A fitted model's guesses for materials that may not exist.

Calculations on a KTa₀.₅Sb₀.₅O₃/Sr₀.₅Pb₀.₅Hf₀.₅Ti₀.₅O₃ heterostructure, coherently strained to (001)-oriented SrTiO₃ with an ML model of a dielectric-dependent hybrid with spin–orbit coupling (remark: this method failed a lab check) yield a hole barrier from KTa₀.₅Sb₀.₅O₃ into Sr₀.₅Pb₀.₅Hf₀.₅Ti₀.₅O₃ of -1.63 eV.

Calculations on a Sr₀.₅Ca₀.₅Hf₀.₂₅Sn₀.₇₅O₃/AgTa₀.₇₅Sb₀.₂₅O₃ heterostructure, coherently strained to (001)-oriented NaNbO₃ with an ML model of a dielectric-dependent hybrid with spin–orbit coupling (remark: this method failed a lab check) yield a hole barrier from Sr₀.₅Ca₀.₅Hf₀.₂₅Sn₀.₇₅O₃ into AgTa₀.₇₅Sb₀.₂₅O₃ of -1.16 eV.

With an ML model of a dielectric-dependent hybrid with spin–orbit coupling, we obtain for a LaScO₃/Ba₀.₅Sr₀.₅Ti₀.₂₅Ge₀.₇₅O₃ heterostructure, coherently strained to (001)-oriented CaZr₀.₅Ge₀.₅O₃ (remark: this method failed a lab check) a hole barrier from LaScO₃ into Ba₀.₅Sr₀.₅Ti₀.₂₅Ge₀.₇₅O₃ of 0.11 eV.

Calculations on a BiAlO₃/CaSn₀.₅Ge₀.₅O₃ heterostructure, coherently strained to (001)-oriented KNbO₃ with an ML model of a dielectric-dependent hybrid with spin–orbit coupling (remark: this method failed a lab check) yield a hole barrier from BiAlO₃ into CaSn₀.₅Ge₀.₅O₃ of 1.11 eV.

With an ML model of a dielectric-dependent hybrid with spin–orbit coupling, we obtain for a PbZr₀.₂₅Ge₀.₇₅O₃/YAlO₃ heterostructure, coherently strained to (001)-oriented NaSbO₃ (remark: this method failed a lab check) a hole barrier from PbZr₀.₂₅Ge₀.₇₅O₃ into YAlO₃ of 1.12 eV.

With an ML model of a dielectric-dependent hybrid with spin–orbit coupling, we obtain for a β-Al₀.₅In₀.₂₅Ga₁.₂₅O₃/β-Al₁.₂₅Ga₀.₇₅O₃ heterostructure, coherently strained to (2̄01)-oriented β-Al₁.₂₅In₀.₂₅Ga₀.₅O₃ (remark: this method failed a lab check) a hole barrier from β-Al₀.₅In₀.₂₅Ga₁.₂₅O₃ into β-Al₁.₂₅Ga₀.₇₅O₃ of 0.49 eV.

Calculations on a β-Ga₂O₃/β-AlIn₀.₂₅Ga₀.₇₅O₃ heterostructure, coherently strained to (010)-oriented β-Al₀.₇₅In₀.₅Ga₀.₇₅O₃ with an ML model of a dielectric-dependent hybrid with spin–orbit coupling (remark: this method failed a lab check) yield a hole barrier from β-Ga₂O₃ into β-AlIn₀.₂₅Ga₀.₇₅O₃ of 0.10 eV.

With an ML model of a dielectric-dependent hybrid with spin–orbit coupling, we obtain for a β-AlIn₀.₂₅Ga₀.₇₅O₃/β-Al₀.₅In₀.₅GaO₃ heterostructure, coherently strained to (2̄01)-oriented β-Al₀.₂₅In₀.₂₅Ga₁.₅O₃ (remark: this method failed a lab check) a hole barrier from β-AlIn₀.₂₅Ga₀.₇₅O₃ into β-Al₀.₅In₀.₅GaO₃ of -0.44 eV.

With an ML model of a dielectric-dependent hybrid with spin–orbit coupling, we obtain for a β-Al₀.₇₅Ga₁.₂₅O₃/β-Al₁.₅In₀.₂₅Ga₀.₂₅O₃ heterostructure, coherently strained to (010)-oriented β-AlIn₀.₂₅Ga₀.₇₅O₃ (remark: this method failed a lab check) a hole barrier from β-Al₀.₇₅Ga₁.₂₅O₃ into β-Al₁.₅In₀.₂₅Ga₀.₂₅O₃ of 0.23 eV.

Calculations on a β-Al₀.₇₅In₀.₂₅GaO₃/β-Al₀.₂₅In₀.₅Ga₁.₂₅O₃ heterostructure, coherently strained to (010)-oriented β-Al₀.₇₅In₀.₂₅GaO₃ with an ML model of a dielectric-dependent hybrid with spin–orbit coupling (remark: this method failed a lab check) yield a hole barrier from β-Al₀.₇₅In₀.₂₅GaO₃ into β-Al₀.₂₅In₀.₅Ga₁.₂₅O₃ of -0.13 eV.

With an ML model of a dielectric-dependent hybrid with spin–orbit coupling, we obtain for a β-Al₁.₂₅Ga₀.₇₅O₃/β-Al₀.₇₅In₀.₅Ga₀.₇₅O₃ heterostructure, coherently strained to (001)-oriented β-Al₀.₇₅Ga₁.₂₅O₃ (remark: this method failed a lab check) a hole barrier from β-Al₁.₂₅Ga₀.₇₅O₃ into β-Al₀.₇₅In₀.₅Ga₀.₇₅O₃ of -0.42 eV.

With an ML model of a dielectric-dependent hybrid with spin–orbit coupling, we obtain for a KNbO₃/PbTiO₃ heterostructure, coherently strained to (001)-oriented BaTiO₃ (remark: this method failed a lab check) a hole barrier from KNbO₃ into PbTiO₃ of -0.98 eV.